A fitted model's guesses for known or invented materials (not calculations):

Task: estimate the ML-r2SCAN meta-GGA result for the (106) face of intermetallic Y2Mg3Ni3 (P4/mmm).
Answer: surface energy σ 1.1 J/m^2

Task: estimate the ML-r2SCAN+rVV10 result for the (111) face of intermetallic YCdSn2 (P4/nmm).
Answer: surface energy σ 0.9 J/m^2

Q: What does ML-r2SCAN meta-GGA give for the (111) face of Cu3GaS4 (copper gallium sulfide) (I-42m)?
A: The surface energy σ is 0.6 J/m^2.

Task: estimate the ML-r2SCAN meta-GGA result for the (311) face of intermetallic Co2TaIn (Fm-3m).
Answer: surface energy σ 2.5 J/m^2

Q: What does ML-r2SCAN meta-GGA give for the (111) face of Si3NbAs4 (Pm-3m)?
A: The surface energy σ is 0.3 J/m^2.

Q: What does ML-r2SCAN meta-GGA give for the (031) face of La6PaRu2N9 (lanthanum protactinium ruthenium nitride) (Immm)?
A: The surface energy σ is 1.2 J/m^2.

Task: estimate the ML-r2SCAN+rVV10 result for the (01-1) face of In5Si2P3Se3O3 (P1).
Answer: surface energy σ 0.5 J/m^2

Q: What does ML-r2SCAN meta-GGA give for the (100) face of Y2Co8GeAu2 (I-43m)?
A: The surface energy σ is 1.7 J/m^2.

Task: estimate the ML-r2SCAN meta-GGA result for the (010) surface of Ho9Zr3Mn6Ni2Ir14 (C2/m).
Answer: surface energy σ 2.0 J/m^2

Task: estimate the ML-r2SCAN meta-GGA result for the (001) face of CaAg2HfO4 (calcium silver hafnium oxide) (C2/m).
Answer: surface energy σ 0.9 J/m^2

Q: What does ML-r2SCAN meta-GGA give for the (120) face of Zr2TiMn3O9 (zirconium titanium manganese oxide) (Pmn21)?
A: The surface energy σ is 1.1 J/m^2.

Task: estimate the ML-r2SCAN meta-GGA result for the (21-30) face of Ta2Cr3Si (tantalum chromium silicide) (P63/mmc).
Answer: surface energy σ 3.4 J/m^2